# A fitted model's guesses for real and hypothetical materials

ML-r²SCAN predicts that monoclinic Y9Al27Fe9Cu2Si6 (space group Cm, monoclinic) has a longitudinal wave speed cL of 6.8 km s⁻¹.
ML-r²SCAN predicts that tetragonal TaSn3Pd6Au6 (space group P4/mmm, tetragonal) has a R(550 nm) of 59 %.